According to ML-r2SCAN, the (111) surface plane of Nb₂TaGa (space group Fm3̄m, cubic) has a WF of 4.29 eV.
At the ML-r2SCAN level, Dy2MnCo2C12N13 (space group P21) shows a shear modulus of 17.1 GPa.
At the ML-HSE06 level, RbKNa₂Ga₂ (space group P3̄m1, trigonal) shows a formation energy per atom of -0.02 eV per atom.
According to ML-r2SCAN+rVV10 with HSE06 band edges, the Dy₂O₃ (110)/tetragonal PbTiO₃ (210) heterojunction (remark: 4f levels left out) has a hole barrier from Dy₂O₃ into PbTiO₃ of -1.35 eV.
According to ML-r2SCAN+rVV10, non-crystalline Si₀.₅₁Te₀.₂₅Li₀.₂₄O₁.₆₄ (remark: a learned potential made the glass) has a density of 3.37 g/cc.
According to ML-r2SCAN+rVV10 with HSE06 band edges, single-layer MoSSe (S side down) contacted by HfSiS (remark: this method failed a lab check) has a barrier height Φ_Bn of 0.48 eV.
According to ML-r2SCAN+U, a neutral Mn monovacancy (V_{Mn}) in RbMnMo₂O₈ (space group C2/m, monoclinic) (Mn-rich growth conditions) has a defect formation energy of 7.57 eV.
According to ML-r2SCAN, non-crystalline Mg₀.₆₄Si₀.₃₆OxNy (N/(N+O) = 0.39) (remark: a learned potential made the glass) has an energy of formation of -2.15 eV per atom.
At the ML model of a dielectric-dependent hybrid + SOC level, an AgNbO₃/LaScO₃ heterostructure, pseudomorphic on Sr₀.₅Ca₀.₅SnO₃(001) (remark: this method failed a lab check) shows a hole barrier from AgNbO₃ into LaScO₃ of 0.84 eV.
According to an ML model of a dielectric-dependent hybrid + SOC, LaAl0.25Y0.75O3/LaScO3 on SrTiO3(001) (remark: this method failed a lab check) has a hole barrier from LaAl₀.₂₅Y₀.₇₅O₃ into LaScO₃ of -0.03 eV.
At the ML-HSE06 level, Ba₃Ca₃Be₈Zn₄N₁₂ (space group Cmc2₁, orthorhombic) shows an estimated band gap of 2.46 eV.
At the ML-r2SCAN level, CuNiPd₂O₆ (space group Cmmm, orthorhombic) shows a shear modulus of 62 GPa.
According to ML-r2SCAN, LaFeAs₂ (space group P4/nmm, tetragonal) has a plasma frequency ω_p of 3.25 eV.
According to ML-r2SCAN+rVV10, CaZrSi₅O₁₃ (space group Ima2, orthorhombic) has an electron effective mass m* of 3.5 mₑ.
According to ML-r2SCAN+rVV10, YMnInSe₃ (space group P2₁/m, monoclinic) has an incompressibility of 29.1 GPa.
According to ML-r2SCAN with hybrid band edges, amorphous Hf0.8P0.2O2.1 on 4H-SiC (remark: a learned potential made the glass; this method failed a lab check) has a conduction-edge offset (Hf₀.₈P₀.₂O₂.₁ relative to 4H-SiC) of 1.48 eV.
According to ML-HSE06, Mn₄VCr₈Te₂₄Rh₃ (space group P4mm, tetragonal) has an estimated band gap of 0.00 eV.
At the ML-HSE06 level, C₂H₃InO₅ (space group I4̄2d, tetragonal) shows an ε_inf of 2.46.
According to ML-r2SCAN, Sr₃ScAlSb₄ (space group C2/m, monoclinic) has a formation energy per atom of -1.02 eV per atom.
At the ML-r2SCAN+rVV10 level, non-crystalline S₀.₆Ga₀.₄ (remark: a learned potential made the glass) shows a Young's modulus of 42.4 GPa.
At the ML-r2SCAN level, Zn in the Co matrix (T = 650 K) shows an intergranular segregation free energy of -0.15 eV.
At the ML-r2SCAN level, Al and Rh on each other's sites in RhAl (space group Pm-3m) (charge: 0) shows a site-exchange energy for two neighboring atoms of 4.29 eV.
At the ML-LDA level, the (0001) surface plane of Ba₄LiSi₄Ir₃Rh₂ (space group P3̄c1, trigonal) shows a WF of 2.43 eV.
According to ML-r2SCAN+rVV10 with HSE06 band edges, a FePt (001) contact on Mg₂NF (001) (remark: this method failed a lab check) has a barrier height Φ_Bn of 1.65 eV.
At the ML-r2SCAN+rVV10 level, the Li₃PO₄ (010)/Ag (001) interface (remark: this method failed a lab check) shows an ideal work of separation (W_sep) of 0.50 J m⁻².
According to ML-r2SCAN, a Pt/AlGaN₂ (101̄0) Schottky junction has an energy per unit interface area of 1.38 J m⁻².
According to an ML model of a dielectric-dependent hybrid + SOC, a CaZrO₃/KTaO₃ heterostructure, pseudomorphic on PbSnO₃(001) (remark: this method failed a lab check) has an electron barrier from CaZrO₃ into KTaO₃ of -2.05 eV.
At the ML-r2SCAN level, a neutral Ga monovacancy (V_{Ga}) in Mn₈Zn₁₁Ga₁₁ (space group P4bm, tetragonal) (Ga-rich growth conditions) shows a defect formation energy of 0.74 eV.
According to ML-r2SCAN with hybrid band edges, an amorphous Al₀.₆Lu₀.₄O₁.₅/single-layer WS₂ gate stack (remark: a learned potential made the glass; this method failed a lab check) has a conduction-edge offset (Al₀.₆Lu₀.₄O₁.₅ relative to WS₂) of 2.35 eV.
At the ML model of a dielectric-dependent hybrid + SOC level, a BaₓCa₁₋ₓTiO₃ (x = 0.5)/LaScO₃ heterostructure, pseudomorphic on Ba₀.₅Ca₀.₅HfO₃(001) (remark: this method failed a lab check) shows an electron barrier from Ba₀.₅Ca₀.₅TiO₃ into LaScO₃ of 2.64 eV.
According to ML-r2SCAN+rVV10 with HSE06 band edges, monolayer SnS on Cu(110) (remark: this method failed a lab check) has a barrier height Φ_Bn of 0.72 eV.
At the ML-HSE06 level, InNaSrO₃ (space group C2/c, monoclinic) shows an estimated band gap of 3.38 eV.